Machine-learning estimates, not calculations

Within surrogate r2SCAN, Ni_Si bound to a nearest-neighbour Si vacancy in TiSi2 (C54) is found to have an activation energy for migration of 1.12 eV.
The +2 state of the Zr_C-V_C pair in SiC (4H) was studied in ML-predicted HSE06, where its diffusion barrier equals 6.07 eV.
Within estimated HSE06, As on the N site paired with a N vacancy carrying total charge -1 in wurtzite GaN is found to have an activation energy for migration of 4.36 eV.
Mobile interstitial W in charge state +1 in InP (F-43m) (zinc-blende) was studied in ML-predicted HSE06, where its energy barrier for diffusion (excluding formation) equals 1.15 eV.